Predictions of a model fitted to DFT for possibly hypothetical materials (not simulated directly):

formula & space group & case & theory & E$_{surf}$ [J m-2] \\
\hline
Ba3In2Sb4 & P-62m & (10-10) surface & ML-r2SCAN+rVV10 & 0.57 \\
BeGeN2 & I-42d & (001) surface & ML-r2SCAN & 2.88 \\